Estimated by a model fitted to DFT

## baddeleyite-type hafnium dioxide, defect pair of an interstitial N atom and a substitutional Al impurity at the Hf site (N_i–Al_Hf)
ML-DFT-HSE06 results
remark: shallow levels aren't counted
charge-state transition level (1+/0) referenced to the VBM: 2.59 eV